Within ML-r²SCAN, paired Mg-on-Ga and Ga-on-Mg antisites in Sr2Mg12Ga7 in P-6, no. 174 (charge: 0) is found to have an energy to exchange two nearby atoms of 0.7 eV.
a β-Al1.25In0.25Ga0.5O3/β-Al0.75Ga1.25O3 heterostructure on a (001) β-Ga2O3 substrate was studied in an ML model of a dielectric-dependent hybrid + spin-orbit coupling (remark: this method failed a lab check), where its electron barrier from the first layer into the second equals 0.0 eV.
Pb (111)/ML WSi2N4 was studied in ML-r²SCAN+rVV10, where its unrelaxed work of separation equals 0.3 J/m².
Within ML-r²SCAN with HSE06 band edges, a F_O center in beta-ZnC2O4 (under the most favorable growth conditions for the defect) (remark: further charges may be stable) is found to have a formation energy with Fermi level in mid gap of 1.7 eV.
Within ML-HSE06, Ruddlesden-Popper K3Ni2F7 is found to have an electronic permittivity of 2.2.
Within ML-HSE06 + spin-orbit coupling, a Si/GaAs0.375P0.625 heterostructure on a (001) AlAs0.5625P0.4375 substrate (remark: this method failed a lab check) is found to have a hole barrier from the first layer into the second of 0.1 eV.
CuInO(AsO4) in C2/c, no. 15 was studied in ML-r²SCAN+rVV10, where its hole mass equals 8 m_e.
Ca2Ga7Al (112) in P-4m2, no. 115 was studied in ML-r²SCAN, where its surface energy equals 0.7 J/m².
Within ML-r²SCAN+rVV10, Si56As27Se17 glass (remark: a learned potential made the glass) is found to have a formation energy of 0.0 eV/atom.
Within ML-r²SCAN, Fe4Al3Si in Im-3m, no. 229 (remark: without LO-TO splitting) is found to have a top optical phonon of 415 cm⁻¹.
a ZnS/Zn0.1875Cd0.8125Se heterostructure on a (110) In0.962Ga0.038P substrate was studied in ML-HSE06 + spin-orbit coupling (remark: this method failed a lab check), where its hole barrier from the first layer into the second equals -0.3 eV.
Within ML-r²SCAN, Pt3Sc5As (102) in I-4m2, no. 119 is found to have a surface energy of 1.3 J/m².
TiTa2Cr2C3 in R-3m, no. 166 was studied in ML-r²SCAN, where its estimated band gap equals 0.0 eV.
Within ML-r²SCAN, 88.9HfO2-7.2B2O3-3.9Sc2O3 glass (mol%) (remark: a learned potential made the glass) is found to have a static dielectric constant of 17.
Within ML-r²SCAN, LaMg2PN4 in I-42m (at 300 K) is found to have an isotopically pure lattice thermal conductivity of 11 W/(m K).
Within an ML model of a dielectric-dependent hybrid + spin-orbit coupling, a PbSn0.5Ti0.5O3/K0.5Na0.5NbO3 heterostructure on a (001) KNbO3 substrate (remark: this method failed a lab check) is found to have a hole barrier from the first layer into the second of 0.7 eV.